Every entry in this file is a machine-learned estimate of what the listed functional would return, not a calculated or measured result. Some random noise has been added.

For B on the Si sublattice paired with a single Ni atom replacing Si at nearest-neighbour distance in Si (Fd-3m), we find the ML-estimated HSE06 pairing energy (isolated neutral defects minus neutral pair, positive if bound) to be about 0.1 eV.
For the interstitial trapping energy (energy before capture minus energy after, neutral charge states throughout) for the Co_i defect held at a vacancy with two N on neighbouring lattice sites in germanium, the ML-estimated HSE06 value is 2.4 eV.
Here the relaxed work of adhesion for TaN-ended Ta2N(11-21) (ε-Fe2N structure) coated with Mo(110), with 5.9e14 atoms/cm² of Ti at the boundary (remark: not checked against measurements) is given by ML-estimated r2SCAN as 3.7 J/m².
Question: For the 1NN complex of interstitial Mo with Hf on the Cu sublattice in cuprite Cu2O, what is the association energy (energy released on pairing, with all species neutral) in ML-estimated HSE06? Answer: 1.8 eV.
What does ML-estimated HSE06 give for the pair binding energy (neutral charge states, negative if unbound) of substitutional Sb on the Si site and the S interstitial side by side in Si (Fd-3m)? 0.5 eV.
Note that the ML-estimated HSE06 pair binding strength (energy by which the neutral pair lies below its separate neutral constituents) for a pair of adjacent defects in monolayer MoS2 comprising a single S vacancy and an added F atom on top of the layer is about 3.9 eV.
